Learned estimates of DFT results for known or invented materials (not first-principles results).

Within ML-r2SCAN with HSE06 band edges, substitutional nitrogen on the oxygen site in grossite Al4CaO7 (in the growth that favours it most) (remark: further charges may be stable) is found to have a defect formation enthalpy with the Fermi energy at midgap of 1.81 eV.
Within ML-r2SCAN+rVV10 with HSE06 band edges, Sn on In's site in InAlSb2 (R3m) (in the growth that favours it most) (remark: further charges may be stable) is found to have a defect formation enthalpy with the Fermi energy at midgap of 0.34 eV.
Within ML-r2SCAN with HSE06 band edges, interstitial tungsten in cesium zirconium tungsten oxide (Cs2ZrW3O12) (C2, #5) (in the growth that favours it most) (remark: further charges may be stable) is found to have a defect formation enthalpy with the Fermi energy at midgap of -1.23 eV.
Hydrogen in an interstitial position in bismutocolumbite (BiNbO4) was studied in an ML model of the study of a defect (r2SCAN, against HSE06's band edges) (remark: further charges may be stable), where its defect formation energy (DFE) with EF at the center of the band gap, under defect-favoring growth conditions equals 0.01 eV.
Within ML-r2SCAN with HSE06 band edges, Ag vacancy in Ag24NbP7Se32 (Cm) (in the growth that favours it most) (remark: further charges may be stable) is found to have a defect formation enthalpy with the Fermi energy at midgap of -0.12 eV.
Substitutional chlorine on the oxygen site in GeMgO3 (C2/c, #15) (in the growth that favours it most) was studied in ML-r2SCAN with HSE06 band edges (remark: further charges may be stable), where its defect formation enthalpy with the Fermi energy at midgap equals 1.46 eV.
Interstitial nitrogen in lithium barium rhenium nitride (LiBa2ReN4) (P21/m, #11) (in the growth that favours it most) was studied in ML-r2SCAN with HSE06 band edges (remark: further charges may be stable), where its defect formation enthalpy with the Fermi energy at midgap equals 2.49 eV.
Within ML-r2SCAN with HSE06 band edges, S on Ge's site in Li2GeS3 (Imm2) (in the growth that favours it most) (remark: further charges may be stable) is found to have a defect formation enthalpy with the Fermi energy at midgap of 1.91 eV.
Within ML-r2SCAN+rVV10 with HSE06 band edges, the aluminum vacancy in indium aluminum arsenide (InAl4As5) (Imm2, #44) (in the growth that favours it most) (remark: further charges may be stable) is found to have a defect formation enthalpy with the Fermi energy at midgap of 2.54 eV.
Within ML-r2SCAN+rVV10 with HSE06 band edges, substitutional phosphorus on the sulfur site in H2KNaS2 (C2/m, #12) (in the growth that favours it most) (remark: further charges may be stable) is found to have a defect formation enthalpy with the Fermi energy at midgap of 2.44 eV.
Substitutional praseodymium on the silver site in Ag2Ga2SeTe3 (C2, #5) (in the growth that favours it most) was studied in ML-r2SCAN+rVV10 with HSE06 band edges (remark: further charges may be stable), where its defect formation enthalpy with the Fermi energy at midgap equals 2.64 eV.
Within an ML model of the study of a defect (r2SCAN, against HSE06's band edges), substitutional fluorine on the sulfur site in silver zinc indium sulfide (Ag2ZnIn2S5) (Cm, #8) (remark: further charges may be stable) is found to have a defect formation energy (DFE) with EF at the center of the band gap, under defect-favoring growth conditions of 0.90 eV.
Within an ML model of the study of a defect (r2SCAN, against HSE06's band edges), Sn on Pt's site in AgPtTeO6 (C2/c) (remark: further charges may be stable) is found to have a defect formation energy (DFE) with EF at the center of the band gap, under defect-favoring growth conditions of 0.40 eV.
Within ML-r2SCAN with HSE06 band edges, substitutional tin on the bismuth site in Bi2BrO4Tb (P4/mmm, #123) (in the growth that favours it most) (remark: further charges may be stable) is found to have a defect formation enthalpy with the Fermi energy at midgap of 1.20 eV.
Within an ML model of the study of a defect (r2SCAN, against HSE06's band edges), copper in an interstitial position in Al3BN4 (Pmn21, #31) (remark: further charges may be stable) is found to have a defect formation energy (DFE) with EF at the center of the band gap, under defect-favoring growth conditions of 5.29 eV.
Interstitial P in Sr3Al2P4 (C2/c) (in the growth that favours it most) was studied in ML-r2SCAN with HSE06 band edges (remark: further charges may be stable), where its defect formation enthalpy with the Fermi energy at midgap equals 1.27 eV.